Output of a DFT surrogate (not simulated directly):

Within ML-r2SCAN, orthorhombic Rh$_2$ZnO (space group Amm2) is found to have an ε″(633 nm) of 18.1. Zn5AuTe4 (space group C2/m) was studied in ML-r2SCAN+rVV10, where its ε″(633 nm) equals 6.5. Within ML-r2SCAN+rVV10, CaY4Se5 (space group I4/m) is found to have an ε″(633 nm) of 2.0. hexagonal Ga$_4$BaNa (space group P$\bar{6}$m2) was studied in ML-r2SCAN, where its ε″(633 nm) equals 18.4. cubic IrFeMn$_2$ (space group F$\bar{4}$3m) was studied in ML-r2SCAN, where its ε″(633 nm) equals 26.9. Within ML-r2SCAN, tetragonal TiZn$_2$RuBa (space group P4/mmm) is found to have an ε″(633 nm) of 14.9. trigonal OIr$_2$SnLi (space group P$\bar{3}$m1) was studied in ML-r2SCAN, where its ε″(633 nm) equals 15.2. monoclinic Al$_{18}$Ca$_3$Sr (space group Pm) was studied in ML-r2SCAN, where its ε″(633 nm) equals 31.1. Within ML-r2SCAN, Y3ScHg2Os2C2 (space group P-3m1) is found to have an ε″(633 nm) of 16.7. tetragonal OsRu$_2$Pd$_5$ (space group I4/mmm) was studied in ML-r2SCAN, where its ε″(633 nm) equals 29.2. Within ML-r2SCAN, orthorhombic Zr$_2$SiSb$_3$ (space group Cmc2$_1$) is found to have an ε″(633 nm) of 22.6. Within ML-r2SCAN, Li5Cu3Bi2Pd2 (space group P21/m) is found to have an ε″(633 nm) of 9.1. Within ML-r2SCAN, Ba2Pd4InGe3 (space group P-4m2) is found to have an ε″(633 nm) of 12.2. Within ML-r2SCAN, tetragonal Zn$_2$FeTa (space group P4/mmm) is found to have an ε″(633 nm) of 20.3. Within ML-r2SCAN, Lu4Rh7Sb6 (space group Im-3m) is found to have an ε″(633 nm) of 19.9. Within ML-r2SCAN, orthorhombic Au$_8$RhBi$_7$La$_{10}$ (space group Pmmn) is found to have an ε″(633 nm) of 18.3. As3 Ge3 Hf12 N7 Tc1 (space group I-4m2) was studied in ML-r2SCAN, where its ε″(633 nm) equals 16.4. Ba3SrZn8In4Ir4 (space group P4/mmm) was studied in ML-r2SCAN, where its ε″(633 nm) equals 14.1. TaCu2Pt5 (space group I4/mmm) was studied in ML-r2SCAN, where its ε″(633 nm) equals 32.7. Within ML-r2SCAN+rVV10, monoclinic Y$_4$GeBiSe$_2$ (space group P2/m) is found to have an ε″(633 nm) of 9.7. tetragonal Ga$_2$Pd$_6$Zr (space group P4/mmm) was studied in ML-r2SCAN, where its ε″(633 nm) equals 26.6. Within ML-r2SCAN, orthorhombic Pd$_5$Co (space group Cmmm) is found to have an ε″(633 nm) of 22.3. Within ML-r2SCAN, Sr4Cu3In (space group Pmm2) is found to have an ε″(633 nm) of 8.7. Within ML-r2SCAN, Ca3In12Al (space group P4/mmm) is found to have an ε″(633 nm) of 16.5.